Machine-learning estimates, not calculations

crystal, space group, system, functional, remark, transition level above valence band (0/-1) [eV]
3C-SiC, F-43m, substitutional B on the C site and Co on the Si sublattice side by side, ML-HSE06, shallow levels aren't counted, 1.59